These calculated values have been blurred a little, so none is exact.

The value we adopt for the approximate hybrid DFT (HSE06) interfacial segregation energy relative to bulk In₀.₅Ga₀.₅As of interfacial As-site Te in the In₀.₅Al₀.₅As/In₀.₅Ga₀.₅As(001) heterostructure (1.44·10¹⁴ at./cm²) is 0.14 eV.
Evaluating the 3D migration energy barrier E_m for Br diffusing interstitially in bixbyite indium sesquioxide (Ia-3, cubic, singly negative) (remark: In r2SCAN a form with the displaced host atom further from the guest, or the host further rearranged, lies up to 0.3 eV below the lowest compact form) with approximate hybrid DFT (HSE06) gives about 1.69 eV.
The predicted binding energy (neutral pair from neutral constituents, > 0 is attractive) for the Ga(As)-As(Ga) complex in zincblende gallium(III) arsenide (F-43m, cubic), using approximate hybrid DFT (HSE06), is 2.3 eV.
Approximate DFT (r2SCAN) | In diffusing interstitially in zincblende aluminium arsenide (F-43m, cubic, singly positive) | 3D migration energy barrier E_m | about 1.00 eV
If you need the metastable charge-state transition level (+1/+2) under the CBM for the Mg(Ti)-Ga(Ti) complex in rutile (titania) (remark: sensitive to the host's soft mode; the host may rearrange around Ga_Ti–Mg_Ti(+2)), approximate hybrid DFT (HSE06) gives about 3.28 eV.
Applied to Fm-3m SrF2(111) on Cmce KO(111), approximate r2SCAN+rVV10 with HSE06 band edges gives the conduction-band edge of SrF₂ above that of KO as -0.4 eV.
The valence-band edge of YScO₃ above that of Sr₀.₅Pb₀.₅Sn₀.₂₅Ti₀.₇₅O₃ that approximate dielectric-dependent hybrid + spin-orbit coupling assigns to the YScO₃/Sr₀.₅Pb₀.₅Sn₀.₂₅Ti₀.₇₅O₃ heterojunction grown on SrTiO₃(001) is -1.14 eV.
The approximate HSE06 + spin-orbit coupling data give the conduction-band edge of GaAs above that of In₀.₃₇₅Al₀.₆₂₅As₀.₂₅P₀.₇₅ for the In₀.₃₇₅Al₀.₆₂₅As₀.₂₅P₀.₇₅/GaAs heterojunction grown on GaAs(001) as about -0.26 eV.
We report the approximate DFT (r2SCAN) rigid work of separation for crystalline Ru3Al on amorphous ZrO2 with 4.5 O/nm² between them (remark: a learned potential made the glass) as 2.7 J/m^2.
The approximate r2SCAN+rVV10 data give the interfacial work of separation for Ti₂AlC (0001) with a NdZn (111) overlayer as about 3.04 J/m^2.
What does approximate HSE06 + spin-orbit coupling give for the change in electron barrier height (ΔΦ_B,n) of substitutional S on Ge site 7 (3 Ti, 2 Ge and 1 Si neighbors) in plane 1 of the amorphous Ti₀.₅₀(Si,Ge)0.50/Si₀.₅Ge₀.₅ contact (wide sample 3)? -0.06 eV.
Density functional theory with approximate DFT (r2SCAN) puts the E_f^vac for the Ni–vacancy pair moving on the Au sublattice in fcc gold (Fm-3m, cubic) (remark: 2 of the search's elastic bands or relaxations gave no result, which could hide a lower path) at about 0.71 eV.
The E_m in the (1 0 0) plane (upper bound) obtained with approximate DFT (r2SCAN) for Mo migration by the interstitial mechanism in Ga2O3 (C2/m, β-phase, charge +2, unpaired electrons: 2) (remark: In r2SCAN a form with the displaced host atom further from the guest, or the host further rearranged, lies up to 0.3 eV below the lowest compact form) is 1.9 eV.
Using approximate r2SCAN+rVV10, we find that the interfacial work of separation for Sc₂Te₃ (001) with a Nb₄O₅ (100) overlayer (remark: this method failed a lab check: work of separation) is about 1.9 J/m^2.
The short answer is that the approximate hybrid DFT (HSE06) metastable charge-state transition level (-6/-5) under the CBM for the V(Zr)-Ge(Zr) complex in monoclinic zirconium oxide (remark: Ge_Zr–v_Zr(-6) may not be converged) is 0.93 eV.
Estimated binding energy (E_F = E_v + E_g/2, > 0 is attractive) for the V(Ga)-Be(Ga) complex in CuAu-I ordered InGaAs₂ (P-4m2, tetragonal, alloy in an ordered configuration) (remark: Be_Ga–v_Ga can rearrange into a lower defect; v_Ga can rearrange into a lower defect) (approximate hybrid DFT (HSE06)): 0.3 eV.
Approximate PBE0 predicts the binding energy ((Y(Al)-Y(Al))• formed from Y(Al)× + Y(Al)•, > 0 is attractive) for the Y(Al)-Y(Al) complex in α-aluminium oxide to be 0.4 eV.
